Estimates for ideal, clean interfaces

Compound, Method, Remark, Result
trigonal TiSe2(0001) grown on tetragonal ScVO4(100), estimated r²SCAN+rVV10, this method failed a lab check: work of separation, work of separation per unit area 0.32 J m⁻²
hexagonal Pt2Si3(0001) grown on face-centered cubic Pb(100), estimated r²SCAN+rVV10, -, work of separation per unit area 1.56 J m⁻²
double perovskite Ca3WO6(10-1) grown on trigonal Si3N4(10-10), estimated r²SCAN+rVV10, -, work of separation per unit area 3.43 J m⁻²
cubic ScPt(110) grown on monoclinic Pt5Se4(001), estimated r²SCAN+rVV10, -, work of separation per unit area 2.4 J m⁻²
B2 NdHg(111) grown on tetragonal CuAu(110), estimated r²SCAN+rVV10, -, work of separation per unit area 2.32 J m⁻²
cubic Si(111) grown on cubic ZnS(111)B, estimated r²SCAN+rVV10, -, work of separation per unit area 1.64 J m⁻²
P-6m2 WC(10-10) on I4/mmm Ca4P2O(110), estimated r²SCAN+rVV10, this method failed a lab check: work of separation, work of separation per unit area 1.14 J m⁻²
tetragonal Ni2B(101) grown on orthorhombic ZrPtGe(001), estimated r²SCAN+rVV10, -, work of separation per unit area 3.65 J m⁻²
La(111)/C49-structured ZrSi2(001) interface, estimated r²SCAN+rVV10, "this method has passed no lab check, and failed one on pairs that react", interface separation energy 2.5 J m⁻²
half-Heusler HoNiSb(110) grown on cubic YNiBi(110), estimated r²SCAN+rVV10, -, work of separation per unit area 2.74 J m⁻²
tetragonal BaNb7O9(001) grown on CsCl-type VTc(100), estimated r²SCAN+rVV10, -, work of separation per unit area 4.08 J m⁻²
hexagonal TaB2(0001) grown on hexagonal TiB2(10-11), estimated r²SCAN+rVV10, -, work of separation per unit area 4.96 J m⁻²
tetragonal Ba4Sb2O(001) grown on orthorhombic LaGaO3(100), estimated r²SCAN+rVV10, -, work of separation per unit area 1.06 J m⁻²
P4/nmm BaHCl(001) on I4/mmm K2MgH4(001), estimated r²SCAN+rVV10, -, work of separation per unit area 0.19 J m⁻²
orthorhombic NbB(010) grown on trigonal IrGe4(0001), estimated r²SCAN+rVV10, -, work of separation per unit area 3.76 J m⁻²
hexagonal Mg(10-10) grown on α-V3S(101), estimated r²SCAN+rVV10, -, work of separation per unit area 2.07 J m⁻²